{"compound": "Cs2Sc2ZrO6", "space_group": "C2/m", "method": "ML-r2SCAN+rVV10", "estimated VBM–CBM gap [eV]": 4.02}
{"compound": "monolayer MoTe2 on Sn(101)", "method": "ML-r2SCAN+rVV10", "work of separation without relaxation [J m-2]": 0.40}
{"compound": "amorphous hafnium oxide–Al3W interface", "method": "ML-r2SCAN", "remark": "a learned potential made the glass", "ideal work of separation with unrelaxed surfaces [J m-2]": 1.91}
{"compound": "Sr2V4O9", "space_group": "Cc", "method": "ML-r2SCAN+U", "bulk modulus [GPa]": 132}
{"compound": "GdSbTeO6", "space_group": "C2/c", "method": "ML-r2SCAN+U", "formation enthalpy [eV/atom]": -2.09}
{"compound": "Sc5Tc5Sb2Ru2", "space_group": "P42/mmc", "method": "ML-r2SCAN", "bulk modulus [GPa]": 165}
{"compound": "Ti4MoO4Sb", "space_group": "R-3m", "method": "ML-r2SCAN", "elastic shear modulus [GPa]": 62}
{"compound": "RhIn contact to silicon(001), with Pt segregated at the interface", "method": "ML-r2SCAN with HSE06 band edges", "remark": "this method failed a lab check", "n-type SBH [eV]": 0.71}
{"compound": "Sc5Sn3 contact to O-terminated diamond(110)", "method": "ML-r2SCAN with HSE06 band edges", "remark": "this method failed a lab check", "n-type SBH [eV]": 3.37}
{"compound": "TiMgRu2", "space_group": "Fm-3m", "method": "ML-r2SCAN", "bulk modulus [GPa]": 181}
{"compound": "Ti", "space_group": "P63/mmc", "system": "dilute Sn impurity", "method": "ML-r2SCAN", "solution enthalpy referenced to the pure solute element [eV]": -1.10}
{"compound": "LiPd3In", "space_group": "P-3m1", "method": "ML-r2SCAN+rVV10", "estimated VBM–CBM gap [eV]": 0.00}
{"compound": "Dy(OH)3", "space_group": "P63/m", "method": "ML-r2SCAN", "remark": "4f levels left out", "estimated VBM–CBM gap [eV]": 4.31}
{"compound": "hexagonal silicon nitride (10-10) on a dihafnium sulfide (0001) substrate", "method": "ML-r2SCAN+rVV10", "remark": "this method failed a lab check", "interface separation energy [J m-2]": 3.94}
{"compound": "Zr", "space_group": "P6/mmm", "system": "dilute Ga impurity", "method": "ML-r2SCAN", "solution enthalpy referenced to the pure solute element [eV]": -0.85}
{"compound": "CaMgIn4S8(11-20)", "space_group": "R3m", "method": "ML-r2SCAN", "γ_surf [J m-2]": 0.44}
{"compound": "Cd5Ga6O14(010)", "space_group": "Cmc21", "method": "ML-r2SCAN", "VBM depth below vacuum [eV]": 6.40}
{"compound": "ZnN2C2", "space_group": "C2/m", "system": "N vacancy", "method": "ML-HSE06", "remark": "further charges may be stable", "charge-state transition level (+/0) referenced to the VBM [eV]": 2.97}
{"compound": "K2LiCu3F12", "space_group": "P63mc", "method": "ML-HSE06", "estimated VBM–CBM gap [eV]": 3.38}
{"compound": "Bi2Ti3O9", "space_group": "P3c1", "method": "ML-r2SCAN", "electron effective mass [m₀]": 2.19}
{"compound": "Ba3HgO4", "space_group": "Pmn21", "system": "(010) surface", "method": "ML-r2SCAN+rVV10", "VBM depth below vacuum [eV]": 3.40}
{"compound": "La2GaSn2", "space_group": "C2/m", "method": "ML-r2SCAN", "bulk modulus [GPa]": 58}
{"compound": "ScNi on Cd2SeTe(110)", "method": "ML-r2SCAN with HSE06 band edges", "remark": "this method failed a lab check", "n-type SBH [eV]": -0.37}
{"compound": "Ba3Sr2Zr4O13", "space_group": "C2/c", "method": "ML-r2SCAN+rVV10", "elastic shear modulus [GPa]": 79}
{"compound": "TiMn3", "space_group": "Pmmn", "system": "(001) surface", "method": "ML-r2SCAN", "γ_surf [J m-2]": 1.92}
{"compound": "La2MgCrO6", "space_group": "C2/m", "method": "ML-r2SCAN+U", "effective mass of a hole (m*h) [m₀]": 5.7}
{"compound": "amorphous Al86Si8P6 oxide", "method": "ML-r2SCAN+rVV10", "remark": "a learned potential made the glass", "density (d) [g/cm^3]": 3.04}
{"compound": "SrAl12O19", "space_group": "P31", "method": "ML-r2SCAN", "effective mass of a hole (m*h) [m₀]": 6.4}
{"compound": "Al10Ag4Ge6Bi3Pt3", "space_group": "P31m", "method": "ML-r2SCAN", "bulk modulus [GPa]": 82}
{"compound": "F-43m ScNiSb(100) on P63/mmc GaSe(0001), fit 2", "method": "ML-r2SCAN+rVV10 with HSE06 band edges", "VBO (film − the substrate) [eV]": 1.51}
{"compound": "iron(110) deposited on V-ended trivanadium silicide (001) (A15 structure)", "method": "ML-r2SCAN+rVV10", "remark": "this method failed a lab check", "work of interfacial separation per unit area [J m-2]": 4.41}